Estimated by a model fitted to DFT

Calculations on a nearest-neighbor pair of a vacant Si site and Al substituting for Si in silicon with ML-estimated HSE06 (remark: shallow levels aren't counted) yield a position of the +1/0 level above the VBM of 0.21 eV.

With ML-predicted HSE06, we obtain for the Cl interstitial and substitutional Ta on the Si site side by side in 4H-SiC (P63mc) a complex binding energy for total charge +1 of 0.97 eV.